Q: What does ML-r²SCAN give for monoclinic Sr2Pt2Al3 (C2/m)?
A: The incompressibility is 72 GPa.

Task: estimate the ML-r²SCAN result for trigonal Fe2CoH2 (P-3m1).
Answer: incompressibility 171 GPa

Q: What does ML-r²SCAN give for monoclinic In3Zn4Ga2 (C2/m)?
A: The incompressibility is 55 GPa.

Q: What does ML-r²SCAN give for tetragonal Zr2Pd9In (P4/mmm)?
A: The incompressibility is 176 GPa.